# Predictions of a model fitted to DFT for known or invented materials

[ML-r²SCAN with HSE06's shift] amorphous 80.9TiO2–6.4Ga2O3–12.8GeO2 (mol%) (remark: a learned potential made the glass; this method failed a lab check): estimated Tauc bandgap E_g = 4.1 eV
[ML-HSE06 + spin-orbit coupling] interface of In0.1875Ga0.8125As0.3125P0.6875 with InAlP (In content 75%), strained to GaAs (001) (remark: this method failed a lab check): conduction band offset (In0.75Al0.25P relative to In0.1875Ga0.8125As0.3125P0.6875) = 0.0 eV
[ML-r2SCAN] magnesium tantalum oxide MgTa6O16 (Pm): total (electronic + ionic) dielectric constant = 53
[ML-r²SCAN and r²SCAN+rVV10] lithium magnesium gallium selenide LiMg2GaSe4 (P1): clamped-ion dielectric permittivity ε(∞) = 4.7
[ML-r2SCAN] Mn2Ni5Al intermetallic (I4/mmm), (101)-oriented surface: surface formation energy = 2.4 J/m2
[an ML model of a learned potential] amorphous 64.4SiO2–14.9Ta2O5–20.7SrO (mol%): mass density = 4.1 g cm⁻³
[ML-r2SCAN] barium cerium plutonium oxide Ba2CePuO6 (R-3m): estimated VBM–CBM gap = 1.0 eV
[ML-RPBE] Ni4Te3As3Rh2(111) (Cmmm): E_ad of H using RPBE = 0.1 eV
[ML-r2SCAN] cesium indium sulfide CsIn5S8 (C2/m): average electron effective mass = 0.23 m0
[ML-HSE06] BaSr2As2 (P-3m1), Mg on Sr's site (remark: further charges may be stable): transition level ε(+/0) measured from the VBM = 0.0 eV
[ML-r²SCAN+rVV10] silver cadmium sulfide Ag2Cd7S8 (P-4m2) (remark: without LO-TO splitting): highest-frequency Γ mode without LO–TO splitting = 306 cm⁻¹
[ML-r²SCAN+rVV10] bilayer TiCl3 (space group 151) (remark: this method failed a lab check): work of separation = 0.19 J/m2